Estimated by a model fitted to DFT

| Formula | Method | Remark | Ideal work of separation [J m⁻²] |
|---|---|---|---|
| fcc Al (111) deposited on trigonal SrMg<sub>2</sub>As<sub>2</sub> (0001) | estimated r²SCAN+rVV10 | this method failed a lab check: work of separation | 0.82 |
| I4/mmm In(001) on R-3m NaYS2(0001) | estimated r²SCAN+rVV10 | this method failed a lab check: work of separation | 0.51 |